Estimated by a model fitted to DFT

formula; space group; case; functional; remark; result
C; Fd-3m; Ga on C's site next to S on C's site; ML-predicted HSE; shallow levels aren't counted; trap level E_t − E_v (0/−) 4.48 eV
cubic yttrium oxide; -; Lu_Y-Hᵢ complex; ML-HSE; shallow levels aren't counted; trap level E_t − E_v (+/−) 3.51 eV
rutile SnO2; P42/mnm; C on Sn's site next to Cd on Sn's site; ML-predicted HSE; shallow levels aren't counted; trap level E_t − E_v (0/−) 1.15 eV
monoclinic HfO2; P21/c; Ca on Hf's site next to Re on Hf's site; ML-HSE; shallow levels aren't counted; trap level E_t − E_v (2−/3−) 5.31 eV
α-Al2O3; R-3c; B on Al's site next to Be on Al's site; ML-estimated HSE; shallow levels aren't counted; trap level E_t − E_v (2+/+) 0.6 eV
zinc-blende SiGe; F-43m; vacancy of Si next to interstitial N, an ordered alloy; estimated HSE; shallow levels aren't counted; trap level E_t − E_v (0/−) 0.46 eV
cubic calcium fluoride; -; Zr_Ca-Mnᵢ complex; ML-predicted HSE; shallow levels aren't counted; trap level E_t − E_v (4+/3+) 3.61 eV
wurtzite gallium nitride; P6₃mc, #186; La_Ga-Nᵢ complex; surrogate HSE; shallow levels aren't counted; trap level E_t − E_v (+/0) 1.73 eV